Estimates, from a fitted model

# ML-estimated polycrystalline bulk modulus [GPa]; ML-estimated linear thermal expansion coefficient [10⁻⁶/K]
SrSi₂Pt₄ 164 11
Ho2S5O13 25.7 19
CaSnPt 91 15
ZrTi₂Fe₄Sb₄ 114 12
CsB₃H₁₀ 9.6 36
GdCo₃C 158 9
AgH 55 25
TiGeFe₂ 197 9
Tm2Sn3W6O27 100 4.6
Dy₃O 74 11
CrPS₃ 33.8 12
Fe2.67O4Sm0.33 175 9
Sr₀.₉₂Co₄Sb₁₀Sn₂ 90 13
Zr₂.₈₆N₃.₃₈O₀.₆₂ 221 7.7
NdAsPd₂Se₄O₁₄ 38.1 15
Er₂Pb₂O₇ 167 10
Hf₅O₄ 210 7.8
Au(CoSb₃)₄ 104 12
Cd5B3BrO9 103 11
Na₂HgSe₂ 27.7 28
Pd0.8Al0.2 178 12
MgSe₀.₆O₀.₄ 85 14
Zn₂Fe₂SeS₃ 66 9
V₄Ni₄Si₇ 179 10
CaReH₉ 29.4 24
KTb(TeO4)2 84 11
CrIn₅Co 74 17
As₂PtO₆ 171 6.9
VCO4 56 15
NaRh₄Sb₁₂ 93 12
LiMgF3 85 20
RbLa(FeAs)4 61 18